- ScMnGeO5 (space group C2/c, No. 15): ML-r²SCAN+U shifted to the HSE06 gap onset of direct absorption at 10 per μm 4.37 eV
- Rb2CeLuSe4 (space group P2/m, No. 10): ML-r²SCAN+rVV10 shifted to the HSE06 gap onset of direct absorption at 10 per μm 5.13 eV
- Cs2SrUO6 (space group P21/c, No. 14): ML-r²SCAN shifted to the HSE06 gap onset of direct absorption at 10 per μm 3.48 eV
- CsCuAl2S4 (space group Ima2, No. 46): ML-r²SCAN+rVV10 shifted to the HSE06 gap onset of direct absorption at 10 per μm 4.86 eV
- HgZn(SCN)4 (space group I-4): ML-r²SCAN shifted to the HSE06 gap onset of direct absorption at 10 per μm 4.09 eV
- Li3Nd(CO3)3 (space group Ama2, No. 40): ML-r²SCAN shifted to the HSE06 gap onset of direct absorption at 10 per μm 7.72 eV
- Hg3SiO2F6 (space group P-3m1, No. 164): ML-r²SCAN+rVV10 shifted to the HSE06 gap onset of direct absorption at 10 per μm 5.21 eV
- Ca3Ti4B2PbN10 (space group Pmna): ML-r²SCAN shifted to the HSE06 gap with spin–orbit coupling onset of direct absorption at 10 per μm 2.63 eV
- TlGaBi6O12 (space group Cmc21, No. 36): ML-r²SCAN+rVV10 shifted to the HSE06 gap onset of direct absorption at 10 per μm 3.70 eV
- NaAlW2O8 (space group P-43n, No. 218): ML-r²SCAN shifted to the HSE06 gap onset of direct absorption at 10 per μm 6.54 eV
- CsGa5O8 (space group P21/c): ML-r²SCAN shifted to the HSE06 gap onset of direct absorption at 10 per μm 5.65 eV
- Sr(PF6)2 (space group P-4m2): ML-r²SCAN+rVV10 shifted to the HSE06 gap onset of direct absorption at 10 per μm 10.62 eV
- RbSeS (space group C2/c, No. 15): ML-r²SCAN+rVV10 shifted to the HSE06 gap onset of direct absorption at 10 per μm 2.73 eV
- YPa3O9 (space group I-4, No. 82): ML-r²SCAN shifted to the HSE06 gap onset of direct absorption at 10 per μm 5.08 eV
- Na2Cr2PS6 (space group C2/m, No. 12): ML-r²SCAN shifted to the HSE06 gap onset of direct absorption at 10 per μm 2.05 eV
- NaMgCrF6 (space group P-31c): ML-r²SCAN+U shifted to the HSE06 gap onset of direct absorption at 10 per μm 8.20 eV
- MnSn4Se5 (space group I4, No. 79): ML-r²SCAN+rVV10 shifted to the HSE06 gap onset of direct absorption at 10 per μm 1.24 eV
- K4Mo2OCl10 (space group I4/mmm, No. 139): ML-r²SCAN+rVV10 shifted to the HSE06 gap onset of direct absorption at 10 per μm 2.44 eV
- Hg3CaTe4 (space group P-43m, No. 215): ML-r²SCAN+rVV10 shifted to the HSE06 gap onset of direct absorption at 10 per μm 2.06 eV
- C10H8Cl2CaAs2 (space group Cmc21, No. 36): ML-r²SCAN+rVV10 shifted to the HSE06 gap onset of direct absorption at 10 per μm 4.43 eV
- Ca2CoNbO6 (space group Imm2, No. 44): ML-r²SCAN+U shifted to the HSE06 gap onset of direct absorption at 10 per μm 3.55 eV
- La3Sc3Ti4Cl6O14 (space group P1, No. 1): ML-r²SCAN shifted to the HSE06 gap onset of direct absorption at 10 per μm 4.84 eV
- CsCd4Ag7TeCl22 (space group P312): ML-r²SCAN shifted to the HSE06 gap with spin–orbit coupling onset of direct absorption at 10 per μm 1.71 eV
- Ce4Tl8Te9S3 (space group C2/m, No. 12): ML-r²SCAN shifted to the HSE06 gap with spin–orbit coupling onset of direct absorption at 10 per μm 1.55 eV
- K6O(AsO4)I (space group C2/c, No. 15): ML-r²SCAN shifted to the HSE06 gap onset of direct absorption at 10 per μm 5.07 eV
- Si12H6Bi2In2S2 (space group C2/c, No. 15): ML-r²SCAN+rVV10 shifted to the HSE06 gap onset of direct absorption at 10 per μm 2.25 eV
- BaSe2O7 (space group C2/c, No. 15): ML-r²SCAN shifted to the HSE06 gap onset of direct absorption at 10 per μm 6.36 eV
- K2Sr2TaVS8 (space group P21/c, No. 14): ML-r²SCAN shifted to the HSE06 gap onset of direct absorption at 10 per μm 2.39 eV
- RbSnRhCl6 (space group P312): ML-r²SCAN+rVV10 shifted to the HSE06 gap onset of direct absorption at 10 per μm 3.28 eV
- RbPO(SO4)2 (space group P212121, No. 19): ML-r²SCAN shifted to the HSE06 gap onset of direct absorption at 10 per μm 8.66 eV
- HfCrGe4I12 (space group Pm, No. 6): ML-r²SCAN+U+rVV10 shifted to the HSE06 gap onset of direct absorption at 10 per μm 3.23 eV
- HoAgTe2 (space group P-421m): ML-r²SCAN+rVV10 shifted to the HSE06 gap onset of direct absorption at 10 per μm 2.46 eV